Approximate values from a learned model for real and hypothetical materials (not calculations)

PtNiO3 (R3c)
functional: ML-r2SCAN+U
hole mass: 2.87 m_0

TiMnN2 (P-3m1)
functional: ML-DFT-r2SCAN
predicted electronic band gap: 0.00 eV

fcc platinum, dilute As impurity
functional: ML-DFT-r2SCAN
solution energy referenced to the solute's elemental chemical potential: 0.24 eV

amorphous In49Sn21Hf17Zn13 oxide
functional: ML-r2SCAN+rVV10
remark: a learned potential made the glass
elastic modulus (E): 116 GPa

SrBePbO4 (Pna21)
functional: ML-DFT-r2SCAN
ΔEf: -2.17 eV atom⁻¹

Sr4AgSn (P-1)
functional: ML-DFT-r2SCAN
ΔEf: -0.39 eV atom⁻¹

bilayer MgCu3Cl2(OH)6
functional: ML-r2SCAN+rVV10
remark: this method failed a lab check
work of adhesion: 0.740 J/m²

ScTaGe2O8 (I4/mmm)
functional: ML-DFT-r2SCAN
me*: 1.04 m_0